| Compound | Space group | System | Functional | Result |
|---|---|---|---|---|
| Ti3Mg2O8(10-10) surface | P63mc | - | an ML model of the study of adsorption in HSE06 (starting from r²SCAN's structures) | HSE06 adsorption energy of OH 1.28 eV |
| Al5As6 | P-3m1 | (0001) surface | ML-RPBE | Ead of H using RPBE -0.29 eV |
| Be7ZnO8(101) surface | P21212 | - | ML-RPBE | Ead of H using RPBE 1.07 eV |
| In2Mo6Ta2Zr4Mg4C9(001) surface | C2/m | - | an ML model of the study of adsorption in HSE06+D4 (starting from r²SCAN's structures) | HSE06-D4 adsorption energy of NH3 -0.95 eV |
| Al3Co2La(11-3) surface | C2/m | - | an ML model of the study of adsorption in HSE06+D4 (starting from r²SCAN's structures) | S adsorption energy (HSE06+D4) -2.72 eV |
| AuFeGa2O6(11-20) surface | P63/mmc | - | an ML model of the study of adsorption in HSE06+D4 (starting from r²SCAN's structures) | HSE06-D4 adsorption energy of NH3 -1.69 eV |
| PtSe4 | P21/c | (100) surface | an ML model of the study of adsorption in HSE06+D4 (starting from r²SCAN's structures) | HSE06-D4 adsorption energy of OH 1.46 eV |
| Sr2Zn7 | R-3m | (20-25) surface | an ML model of the study of adsorption in HSE06 (starting from r²SCAN+rVV10's structures) | E_ads(O) from HSE06 -1.21 eV |
| InPtFeO5(100) surface | Pbam | - | ML-r2SCAN | adsorption energy of NH3 calculated with the r²SCAN functional -1.70 eV |
| CoTb2Ge2(001) surface | C2/m | - | ML-RPBE | Ead of H using RPBE -0.54 eV |
| AlInLi2Te4(110) surface | I-4 | - | ML-RPBE | Ead of H using RPBE 0.44 eV |
| RbAmTe2 | R-3m | (01-12) surface | ML-RPBE | *CO adsorption energy ΔE from RPBE -0.27 eV |
| Cu2Mn15Dy3Li6P12(001) surface | Pm | - | ML-r2SCAN | E_ads(N) from r2SCAN -0.57 eV |
| AgPt2Pd9(101) surface | Fddd | - | ML-RPBE | Ead of N using RPBE 0.49 eV |
| NiCo(210) surface | Pm-3m | - | ML-RPBE | Ead of S using RPBE -1.85 eV |
| Ni6Ca2BP(0001) surface | R-3m | - | ML-RPBE | *CO adsorption energy ΔE from RPBE -1.79 eV |
| Pt2Rh5(0001) surface | R-3m | - | ML-r2SCAN | E_ads(H) from r2SCAN -0.41 eV |
| VScO3(121) surface | Pnma | - | an ML model of the study of adsorption in HSE06+D4 (starting from r²SCAN's structures) | O adsorption energy (HSE06+D4) -0.90 eV |
| CuAu(111) surface | Fd-3m | - | ML-RPBE | Ead of S using RPBE -0.31 eV |
| SmMoSi | P4/nmm | (100) surface | ML-r2SCAN | E_ads(O) from r2SCAN -2.99 eV |
| AlInZnO4(001) surface | Imma | - | ML-RPBE | Ead of C using RPBE 4.26 eV |
| MnNb(0001) surface | R-3m | - | ML-RPBE | Ead of H using RPBE -0.78 eV |
| MnAu2SiS4(010) surface | Pmn21 | - | an ML model of the study of adsorption in HSE06+D4 (starting from r²SCAN's structures) | H adsorption energy (HSE06+D4) 1.27 eV |
| FeMo | Pm-3m | (110) surface | ML-RPBE | Ead of H using RPBE -0.62 eV |
| CuK3O2(101) surface | P42/mnm | - | ML-BEEF-vdW, on RPBE's structures | O adsorption energy (BEEF-vdW) 0.88 eV |
| Th2Ca2C3 | C2/m | (001) surface | ML-RPBE | Ead of O using RPBE -2.10 eV |
| Cd2Sc3P(110) surface | P4132 | - | ML-RPBE | *OH adsorption energy ΔE from RPBE -2.26 eV |
| Ir4Co3(31-1) surface | C2/m | - | ML-r2SCAN | E_ads(H) from r2SCAN -0.61 eV |
| GaMn4C2As(10-10) surface | P-6m2 | - | an ML model of the study of adsorption in HSE06+D4 (starting from r²SCAN's structures) | C adsorption energy (HSE06+D4) 2.79 eV |
| MgIrGe3 | I4mm | (102) surface | ML-RPBE | *CH3 adsorption energy ΔE from RPBE 0.60 eV |
| Pd2SnLi2O6(100) surface | Fmm2 | - | an ML model of the study of adsorption in HSE06 (starting from r²SCAN's structures) | E_ads(N) from HSE06 2.06 eV |
| Ni3Be3Si2(11-20) surface | R3m | - | an ML model of the study of adsorption in HSE06 (starting from r²SCAN's structures) | HSE06 adsorption energy of CO -1.46 eV |